{"formula": "ordered Al₀.₅In₀.₁₂₅Ga₀.₃₇₅Te", "sg": "Pbam, #55", "case": "temperature: 300", "xc": "ML-r2SCAN+rVV10", "isotopically pure average lattice thermal conductivity at 300 K (r2SCAN, BTE) [W/(m K)]": 3}
{"formula": "RbTbO₂", "sg": "R3̄m, #166", "case": "evaluated at temperature T = 300 K", "xc": "ML-r²SCAN", "phonon thermal conductivity of the isotopically pure crystal [W/(m K)]": 8}
{"formula": "Sr₄Hf₃PdO₁₂", "sg": "Fddd, #70", "xc": "ML-r²SCAN", "isotopically pure average lattice thermal conductivity at 300 K (r2SCAN, BTE) [W/(m K)]": 2.8}
{"formula": "ordered Cs₀.₅Rb₀.₅Pb", "sg": "I4₁/acd, #142", "case": "temperature: 300", "xc": "ML-r2SCAN+rVV10", "isotopically pure average lattice thermal conductivity at 300 K (r2SCAN, BTE) [W/(m K)]": 0.25}